Predictions of a model fitted to DFT for materials that may not exist.

We ran ML-HSE06 on La3YTe6 in P21/c and found that its electronic permittivity is 8. We ran ML-r2SCAN on RbH₂I₃O₉ in #1 and found that its electronic permittivity is 3.4. When SnY₂BaSb₂Se₉ in #7 is calculated with ML-r2SCAN, the electronic permittivity is 9. When Nb₉Pr₂Li₅O₂₈ in #15 is calculated with ML-r2SCAN, the electronic permittivity is 4.9. We ran ML-HSE06 on WMnMg₂N₄ in #38 and found that its electronic permittivity is 7.4. We ran ML-r2SCAN+U and HSE06 on ZrFe₂Ba₃O₈ in #164 and found that its electronic permittivity is 4.0. When RhPSe in #198 is calculated with ML-HSE06, on the structure from r2SCAN+rVV10, the electronic permittivity in HSE06 is 16. When Hg₃AsS₄Br in #186 is calculated with ML-r2SCAN, the electronic permittivity is 6.7.